These calculated values have been blurred a little, so none is exact

Q: What does approximate HSE06 give for Ca at a Ga site beside Al on the Ga site in wurtzite GaN [P63mc]?
A: The association energy for Al_Ga(0) + Ca_Ga(+1) → Al_Ga–Ca_Ga(+1) is 0.29 eV.

Q: What does approximate HSE06 give for an interstitial F atom directly beside a single C interstitial in 4H-SiC?
A: The binding energy (attraction positive) for C_i(0) + F_i(-1) → C_i–F_i(-1) is 0.46 eV.

Task: estimate the approximate HSE06 result for a nearest-neighbor pair of tungsten on the hafnium site and a F_O substitution in Hf0.5Zr0.5O2 in hafnia's polar orthorhombic form, with Hf and Zr in alternate (001) planes.
Answer: fixed-charge binding energy for F_O(+1) + W_Hf(+2) → F_O–W_Hf(+3) -0.29 eV

Q: What does approximate r2SCAN give for mobile interstitial P in the +1 charge state in BAs (zinc-blende)?
A: The rate-limiting migration barrier (in all three dimensions) is 1.37 eV.

Task: estimate the approximate r2SCAN result for indium migration by the vacancy mechanism in CoSi2 [Fm-3m] (fluorite-type, on Co's site, paired with a vacancy of Co).
Answer: migration energy (in all three dimensions) 3.24 eV

Task: estimate the approximate r2SCAN result for interstitial As with charge -1 in La2O3 [P-3m1] (hexagonal) (remark: The lowest form's or the saddle's largest moves, in the smaller cell and then in HSE06, add up to over 0.8 Å, so HSE06's value is less sure).
Answer: migration barrier (within the (0 0 1) plane) 0.57 eV

Q: What does approximate HSE06 give for Si on Ga's site next to Sn on In's site in InGaZnO4 [P2/m] (an ordered alloy)?
A: The binding energy with the Fermi level at mid-gap is -0.78 eV.

Task: estimate the approximate HSE06 result for the Zn-on-Al substitution and the Al vacancy on neighbouring sites in wurtzite AlN (remark: Zn_Al–v_Al can rearrange into a lower defect; v_Al can rearrange into a lower defect).
Answer: charge-conserving binding energy for Zn_Al(-1) + v_Al(+1) → Zn_Al–v_Al(0) 0.97 eV

Q: What does approximate HSE06 give for F on O's site next to a vacancy of O in monoclinic HfO2?
A: The energy released by the reaction F_O(+1) + v_O(+1) → F_O–v_O(+2) is -0.32 eV.

Q: What does approximate HSE06 give for the Mg_Al-V_O complex in α-Al2O3 [R-3c]?
A: The pair binding energy at total charge -1 is -0.12 eV.

Task: estimate the approximate HSE06 result for the Ga_As-Ga_As pair in zinc-blende GaAs.
Answer: ε(+2/+1) − E_V -0.02 eV

Q: What does approximate HSE06 give for the Ge vacancy in rutile GeO2 (remark: the host may rearrange around v_Ge(-1); v_Ge can rearrange into a lower defect)?
A: The transition level above valence band (-1/-2) is 1.86 eV.

Q: What does approximate HSE06 give for a single O vacancy next to F at a site normally held by O in wurtzite BeO?
A: The binding energy of the neutral pair is 1.24 eV.

Task: estimate the approximate r2SCAN result for sulfur hopping via vacancies in MgO [Fm-3m] (rock-salt, on O's site, paired with a vacancy of O, charge 0).
Answer: diffusion barrier (in all three dimensions) 5.19 eV

Task: estimate the approximate r2SCAN result for N atom at an interstitial site in charge state -1 in TiO2 (anatase).
Answer: migration energy (within the (0 0 1) plane) 1.57 eV

Task: estimate the approximate HSE06 result for the nearest-neighbour pair of O occupying one Se site and substitutional P on the Se site in bulk 2H-WSe2.
Answer: binding energy evaluated at mid-gap 0.19 eV